Machine-learning estimates, not calculations

Calculations on a fluorine–nickel defect pair (Fᵢ–Niᵢ) in θ-alumina [#12] with ML-predicted HSE06 yield an Eb (neutral defects, positive = bound) of 3.18 eV.

With ML-estimated HSE06, we obtain for a beryllium–tin defect pair (Be_Si–Sn_Si) in diamond cubic silicon an Eb (neutral defects, positive = bound) of 0.57 eV.

With surrogate HSE06, we obtain for Ta on Hf's site next to interstitial Zr in HfZrO4 [Pc] (an ordered alloy) an Eb ((Ta_Hf-Zrᵢ) (q = -2) from Ta_Hf (q = -1) + Zrᵢ (q = -1), positive = bound) of 1.63 eV.

With estimated HSE06, we obtain for a scandium–vacancy defect pair (Sc_Ga–V_P) in zinc-blende gallium phosphide [#216] an Eb ((Sc_Ga-V_P) (q = -3) from Sc_Ga (q = 0) + V_P (q = -3), positive = bound) of 0.83 eV.

With ML-estimated HSE06, we obtain for O on N's site next to Si on O's site in Si2N2O [Cmc21] an Eb ((O_N-Si_O) (q = -3) from O_N (q = -1) + Si_O (q = -2), positive = bound) of 0.27 eV.

With ML-HSE06, we obtain for Cl on S's site next to In on W's site in 2H-WS2 [P63/mmc] an Eb ((Cl_S-In_W) (q = -1) from Cl_S (q = +1) + In_W (q = -2), positive = bound) of 1.45 eV.

Calculations on a rhenium–strontium defect pair (Re_Al–Sr_Al) in w-aluminum nitride with ML-estimated HSE06 yield an Eb ((Re_Al-Sr_Al) (q = +2) from Re_Al (q = +2) + Sr_Al (q = 0), positive = bound) of 1.05 eV.

With estimated HSE06, we obtain for an oxygen–silicon defect pair (O_N–Si_N) in hexagonal gallium nitride an Eb (Fermi energy at mid-gap, positive = bound) of 0.51 eV.

Calculations on a chlorine–strontium defect pair (Cl_O–Sr_Y) in C-type yttrium oxide with ML-predicted HSE06 yield an Eb (Fermi energy at mid-gap, positive = bound) of 0.56 eV.

Calculations on a vacancy–iron defect pair (V_O–Feᵢ) in wurtzite zinc oxide [#186] with surrogate HSE06 yield an Eb ((V_O-Feᵢ) (q = +4) from V_O (q = +2) + Feᵢ (q = +2), positive = bound) of -1.48 eV.

Calculations on a calcium–potassium defect pair (Ca_Hf–K_Hf) in monoclinic hafnium oxide [#14] with surrogate HSE06 yield an Eb ((Ca_Hf-K_Hf) (q = -3) from Ca_Hf (q = -2) + K_Hf (q = -1), positive = bound) of 0.61 eV.

With estimated HSE06, we obtain for a silicon–lithium defect pair (Si_Cu–Liᵢ) in cuprite (cuprous oxide) an Eb (neutral defects, positive = bound) of -0.1 eV.

With estimated HSE06, we obtain for K on C's site next to interstitial K in 4H-SiC [P63mc] an Eb ((K_C-Kᵢ) (q = +1) from K_C (q = 0) + Kᵢ (q = +1), positive = bound) of 0.83 eV.

With ML-HSE06, we obtain for a fluorine–potassium defect pair (F_O–Kᵢ) in alpha-quartz silica [#154] an Eb ((F_O-Kᵢ) (q = +2) from F_O (q = +1) + Kᵢ (q = +1), positive = bound) of -0.86 eV.

Calculations on a copper–nitrogen defect pair (Cuᵢ–Nᵢ) in diamond (carbon) with ML-estimated HSE06 yield an Eb (neutral defects, positive = bound) of 3.62 eV.

With estimated HSE06, we obtain for a tin–oxygen defect pair (Sn_Ge–Oᵢ) in zinc-blende SiGe (alloy with ordered site occupancy) an Eb ((Sn_Ge-Oᵢ) (q = 0) from Sn_Ge (q = 0) + Oᵢ (q = 0), positive = bound) of 0.02 eV.